Output of a DFT surrogate for possibly hypothetical materials (not first-principles results)

At the ML-HSE level, the (100) surface of Nb2O5 (Pmmn) (from the bulk band edges) shows an ionization energy of 7.81 eV.
At the ML-HSE level, the (012) surface plane of AgLaSe2 (P212121) (from the bulk band edges) shows an ionization energy of 5.56 eV.
At the ML-HSE level, the (100) surface of Y2SiO5 (Pnma) (from the bulk band edges) shows an ionization energy of 7.08 eV.
At the ML-HSE level, the (100) surface of FeGeS (Pbca) (from the bulk band edges) shows an ionization energy of 5.62 eV.
According to ML-HSE, the (100) surface of Rb3FeF6 (Fm-3m) (from the bulk band edges) has an ionization energy of 6.84 eV.
At the ML-r²SCAN level, the (100) surface plane of N2O5 (C2/c) (from the bulk band edges) shows an ionization energy of 8.38 eV.
According to ML-r2SCAN+rVV10, the (010) surface of Lu2SrAs4 (Fdd2) (from the bulk band edges) has an ionization energy of 4.01 eV.
According to ML-HSE, the (001) surface plane of Ag2Ba2TeSeF2 (P-1) (from the bulk band edges) has an ionization energy of 5.13 eV.
At the ML-r²SCAN level, the (110) surface plane of Zn4O3 (I41/amd) (from the bulk band edges) shows an ionization energy of 4.77 eV.
At the ML-r2SCAN+rVV10 level, the (311) surface plane of BaKSb (F-43m) (from the bulk band edges) shows an ionization energy of 3.03 eV.
According to ML-r²SCAN, the (010) surface plane of marcasite-type OsSb2 (from the bulk band edges) has an ionization energy of 5.17 eV.
According to ML-r²SCAN, the (010) surface plane of IrMo2Ba3O9 (C2/m) (from the bulk band edges) has an ionization energy of 4.03 eV.
According to ML-HSE, the (102) surface plane of LiKO (Pnma) (from the bulk band edges) has an ionization energy of 3.52 eV.
At the ML-HSE level, the (31-42) surface plane of La7CoCl12 (R-3) (from the bulk band edges) shows an ionization energy of 3.53 eV.
According to ML-HSE, the (13-2) surface plane of CoIn2O6 (Pc) (from the bulk band edges) has an ionization energy of 7.58 eV.
According to ML-r²SCAN, the (110) surface plane of Ta2Ba5O10 (Ama2) (from the bulk band edges) has an ionization energy of 4.17 eV.